Estimated by a model fitted to DFT

| formula | functional | remark | work of separation [J/m²] |
|---|---|---|---|
| Fd-3m LaNi2 (100)/R-3 Mo3Te4 (10-11) junction | ML-predicted r2SCAN+rVV10 | - | 2.1 |
| I-42m V3S(110) on F-43m ThNiSn(100) | ML-predicted r2SCAN+rVV10 | this method failed a lab check: work of separation | 2.2 |
| Pnma YF3 (010)/Fm-3m HfO2 (111) junction | ML-predicted r2SCAN+rVV10 | - | 1 |
| P4/nmm InBi (001)/Fm-3m TiN (100) junction | ML-predicted r2SCAN+rVV10 | - | 0.7 |
| Im-3m Nb (110)/Pm-3m ZrRu (110) junction | ML-predicted r2SCAN+rVV10 | - | 4.9 |
| Pm-3m FeNi3(110) on P-62m Pt2Ge(10-11) | ML-predicted r2SCAN+rVV10 | - | 3.6 |
| Fddd TiSi2(111) on Cmcm ZrGe2(001) | ML-predicted r2SCAN+rVV10 | - | 1.9 |
| P6_3/mmc Tc (0001)/Fddd TiGe2 (111) junction | ML-predicted r2SCAN+rVV10 | - | 3.3 |
| Pnma Nb2C (201)/P6_3/mmc GaS (0001) junction | ML-predicted r2SCAN+rVV10 | this method failed a lab check: work of separation | 1.4 |
| CoAl (110)–HfSi2 (101) interface | ML-predicted r2SCAN+rVV10 | this method has passed no lab check, and failed one on pairs that react | 3.2 |
| R-3m LiPb (01-12)/Cmcm Zr3AlN (001) junction | ML-predicted r2SCAN+rVV10 | - | 1.8 |
| Pa-3 PdAs2 (100)/P6/mmm NbAu2 (11-20) junction | ML-predicted r2SCAN+rVV10 | - | 2.6 |
| Fm-3m ZrN(100) on Fm-3m Cs2PbCl6(100) | ML-predicted r2SCAN+rVV10 | this method failed a lab check: work of separation | 0.5 |
| P6_3/mmc Pt2Si3 (0001)/Pmc2_1 ScAlN2 (010) [wurtzite (10-10)] junction | ML-predicted r2SCAN+rVV10 | this method failed a lab check: work of separation | 2.8 |
| Fd-3m TiW(110) [bcc (110)] on F-43m BP(111)B | ML-predicted r2SCAN+rVV10 | this method failed a lab check: work of separation | 3.3 |
| P4_2/mnm SnO2 (100)/Fm-3m CdF2 (111) junction | ML-predicted r2SCAN+rVV10 | - | 1.6 |
| C2/m Ta2Te3(20-1) on P63/mmc Cr2AlC(10-10) | ML-predicted r2SCAN+rVV10 | - | 0.5 |
| P2_1/m TaSe3 (10-1)/Pm-3m HoHg (111) junction | ML-predicted r2SCAN+rVV10 | - | 2.4 |
| C2/c LuNbO4 (010)/C2/m In2Si2O7 (010) junction | ML-predicted r2SCAN+rVV10 | - | 0.8 |
| Fm-3m Ag (111)/I4/mcm CuAl2 (211) junction | ML-predicted r2SCAN+rVV10 | - | 2.1 |
| Pnma Ir2Si (001)/Pnma NiGe (001) junction | ML-predicted r2SCAN+rVV10 | - | 3.3 |
| P4/mmm TiAl (101)/Fm-3m Pt (111) junction | ML-predicted r2SCAN+rVV10 | - | 5.9 |
| C2/m BaBiO3 (010)/P-4m2 InGaSb2 (100) [zincblende (110)] junction | ML-predicted r2SCAN+rVV10 | - | 1.4 |
| Pmn21 Cu2HgSiS4(010) on P-6m2 GaSe(0001) | ML-predicted r2SCAN+rVV10 | - | 0.3 |
| Cmcm CaAg (001)/F-43m BP (111)B junction | ML-predicted r2SCAN+rVV10 | this method failed a lab check: work of separation | 2.2 |
| P6_3mc ZnS (10-10)/P6_3/mmc LaSeF (10-12) junction | ML-predicted r2SCAN+rVV10 | - | 0.8 |
| Pnma HfSi(110) on Cmcm BaPd(111) | ML-predicted r2SCAN+rVV10 | - | 1.9 |
| Fm-3m Fe3Al(100) on C2/m Al2O3(100) | ML-predicted r2SCAN+rVV10 | this method failed a lab check: work of separation | 1.4 |
| Pm-3m PdCu3 (111)/P6_3/mmc AlTi4N3 (0001) junction | ML-predicted r2SCAN+rVV10 | - | 4.5 |
| P6_3/mmc Os (10-10)/Fm-3m ZrN (100) junction | ML-predicted r2SCAN+rVV10 | - | 3.6 |
| Fm-3m Ir (100)/Cmc2_1 BaZnF4 (010) junction | ML-predicted r2SCAN+rVV10 | this method failed a lab check: work of separation | 0.5 |
| I4/mmm Y2BiO2 (001)/Fd-3m La2Sn2O7 (100) junction | ML-predicted r2SCAN+rVV10 | this method failed a lab check: work of separation | 3.2 |